According to ML-r2SCAN+U, the Hf4 Mg1 O8(20-1) surface (space group C2/m) has a specific surface energy of 0.8 J/m².
According to ML-DFT-r2SCAN, the Co3 Cr1 La4 O12(01-1) surface (space group P-1) has a VBM depth below vacuum of 4.9 eV.